Estimated by a model fitted to DFT

At the ML-predicted r2SCAN+rVV10 level, a RuAl(110)/wurtzite-structured GaN(10−10) stack (remark: this method failed its lab check) shows a work of interfacial separation per unit area of 2.41 J/m².
According to ML-predicted r2SCAN+rVV10, tetragonal LiOH(001) with an orthorhombic V2C(110) overlayer (remark: this method failed a lab check: work of separation) has an interface separation energy of 1.13 J/m².
According to ML-predicted r2SCAN+rVV10, P21/c LaTaO4(100) on P-4m2 AlInP2(100) [zincblende (110)] has an interface separation energy of 1.33 J/m².
At the ML-predicted r2SCAN+rVV10 level, cubic Ir(110) with an anti-ThCr2Si2-type Gd2BiO2(001) overlayer shows an interface separation energy of 3.89 J/m².
According to ML-predicted r2SCAN+rVV10, Pm-3m Sc3InN(111) on Pm-3m YMg(110) has an interface separation energy of 2.72 J/m².
At the ML-predicted r2SCAN+rVV10 level, tetragonal FePt(001) with a cubic ScAl3(100) overlayer shows an interface separation energy of 3.92 J/m².
According to ML-predicted r2SCAN+rVV10, F-43m ZrCoBi(100) on I-42d AgGaSe2(101) has an interface separation energy of 1.45 J/m².
At the ML-predicted r2SCAN+rVV10 level, P63/mmc K3P(10-10) on Cm ScAl3N4(010) [wurtzite (11-20)] shows an interface separation energy of 0.76 J/m².
According to ML-predicted r2SCAN+rVV10, cuprite Cu2O(111) with a tetragonal Zr2Ni(110) overlayer (remark: this method failed a lab check: work of separation) has an interface separation energy of 4.02 J/m².
According to ML-predicted r2SCAN+rVV10, P4/mmm TiAl(110) on P-3m1 Ta2C(10-10) has an interface separation energy of 5.14 J/m².
According to ML-predicted r2SCAN+rVV10, Pnnm Pd2B(101) on P42/mbc SeO2(100) (remark: this method failed a lab check: work of separation) has an interface separation energy of 0.69 J/m².
According to ML-predicted r2SCAN+rVV10, Cmcm VB(010) on P6/mmm LaGa2(10-12) has an interface separation energy of 3.23 J/m².
At the ML-predicted r2SCAN+rVV10 level, hexagonal Cr2AlC(0001) with a hexagonal Pr(0001) overlayer shows an interface separation energy of 3.28 J/m².
According to ML-predicted r2SCAN+rVV10, hexagonal Tc(0001) with an α-Al(100) overlayer has an interface separation energy of 4.21 J/m².
According to ML-predicted r2SCAN+rVV10, Pt(111) on W2C(101) (ζ-Fe2N structure) (remark: this method has passed no lab check, and failed one on pairs that react) has a work of interfacial separation per unit area of 4.49 J/m².
At the ML-predicted r2SCAN+rVV10 level, cubic ZrB12(100) with a CsCl-type HoHg(110) overlayer shows an interface separation energy of 3.13 J/m².